A fitted model's guesses (not simulated directly)

| compound | space group | system | method | remark | (1+/0) level relative to the valence band maximum [eV] |
|---|---|---|---|---|---|
| HfCuAgSe₃ | P-43n | H interstitial | ML-DD-RSH-CAM | further charges may be stable | 1.03 |
| ordered Sr₀.₅Ca₀.₅O | I4₁/amd | Cl-for-O substitution | ML-DFT-HSE06 | further charges may be stable | 5.07 |